* amorphous Y0.6Al0.4O1.09N0.27 on InP: ML-r²SCAN with hybrid band edges (remark: a learned potential made the glass; this method failed a lab check) conduction band discontinuity ΔEc (positive if higher in Y0.6Al0.4O1.09N0.27) 2.30 eV